Calculated results with some random noise added

Formula	System	Functional	E<sub>bind</sub> ((C<sub>i</sub>–O<sub>i</sub>)<sup>×</sup> from C<sub>i</sub><sup>×</sup> + O<sub>i</sub><sup>×</sup>, energy cost of separating the pair) [eV]
4H-silicon carbide	interstitial C next to an O interstitial defect (C<sub>i</sub>–O<sub>i</sub>)	approximate HSE06	2.73